Formula & Symmetry & Functional & Remark & Estimated energy gap including spin-orbit interaction [eV] \\
\hline
K2LiAlP2 & Ibam & ML-HSE06 & - & 2.60 \\
Ba$_3$AuI$_5$ & P$\bar{6}$m2, hexagonal & ML-HSE06 & - & 2.73 \\
ScGa$_7$Al$_{24}$As$_{32}$ & P$\bar{4}$3m, cubic & ML-r²SCANh & - & 1.99 \\
InMgSbS & R3m, rhombohedral & ML-r²SCAN+rVV10 & - & 0.11 \\
NaTlBP$_2$O$_8$(OH) & P2$_1$/c, monoclinic & ML-HSE06 & - & 3.94 \\
Ag$_2$MnMgCl$_6$ & R3, rhombohedral & ML-HSE06 & - & 4.17 \\
RhPtNi & Fdd2, orthorhombic & ML-r2SCAN & - & 0.00 \\
Nb$_4$MgSb & C2/m, monoclinic & ML-r2SCAN & - & 0.00 \\
NbRhPtIn & F$\bar{4}$3m, cubic & ML-r2SCAN & - & 0.00 \\
Fr4NbTe4 & P42/nmc & ML-r²SCAN+rVV10 & - & 0.25 \\
Cs$_9$I$_2$ClO$_{15}$ & P4$_2$/nmc, tetragonal & ML-r2SCAN & - & 2.20 \\
Rb$_2$TbNpTe$_4$ & P2/m, monoclinic & ML-r²SCAN+rVV10 & 4f levels left out & 0.81 \\
SrIn$_2$F$_6$ & C2/c, monoclinic & ML-r²SCAN+U & - & 3.22 \\
Rb$_2$LiGdI$_6$ & P$\bar{3}$m1, trigonal & ML-HSE06 & - & 3.49 \\
Sn$_4$GeN$_6$ & Cc, monoclinic & ML-r²SCAN+rVV10 & - & 0.56 \\
Cu2CdSiTeTh3 & Cm & ML-r²SCANh & - & 0.11 \\